# Estimates from a network trained on simulations for possibly hypothetical materials (not simulated directly)

With ML-DFT-r2SCAN, we obtain for the tetragonal BiKMg (001) surface (space group P4/nmm) a surface energy per unit area of 0.13 J/m².
With ML-r2SCAN+rVV10, we obtain for the (100) facet of cubic YS (yttrium monosulphide) (space group Fm$\bar{3}$m) a surface energy per unit area of 0.81 J/m².